# Properties predicted by machine learning for real and hypothetical materials

When tetragonal Ti₂GaCu (space group P4/m, no. 83) is calculated with ML-r2SCAN, the lowest plasmon energy is 15.5 eV.
When a V_S center in monoclinic HgZnS₂ (space group Cm, no. 8) (in the growth environment that most promotes this defect) is calculated with ML-r2SCAN+rVV10 with HSE06 band edges (remark: further charges may be stable), the formation energy in the +2 charge state with the Fermi level at the valence band maximum is -0.17 eV.
When monoclinic Tl₃NbSe₄ (space group C2/m, no. 12) is calculated with ML-r2SCAN+rVV10 and r2SCAN, the C66 is 7.8 GPa.
We ran ML-r2SCAN on orthorhombic lithium lanthanum orthosilicate (LiLaSiO₄) (space group Pbcn, no. 60) and found that its F_vib including zero-point energy at 1000 K is -183 meV atom⁻¹.